{"compound": "glassy O₆₃Ga₂₄Ge₁₃", "method": "an ML model of a learned potential", "density (d) [g/cm³]": 3.98}
{"compound": "tetragonal Bi₂OS₂(001)/zinc-blende BN(110)", "method": "ML-r²SCAN+rVV10", "remark": "this method failed a lab check", "separation work [J/m^2]": 0.39}
{"compound": "strontium zirconate", "space_group": "I4/mcm", "system": "pair of Zr_Sr and Sr_Zr antisite defects, charge: 0", "method": "ML-r2SCAN", "formation energy of a close antisite pair [eV]": 3.89}
{"compound": "Mo(110) on top of Hf-terminated SrHfO₃(010) (orthorhombic perovskite structure)", "method": "ML-r²SCAN+rVV10 with HSE06 band edges", "Φ_Bn [eV]": 1.94}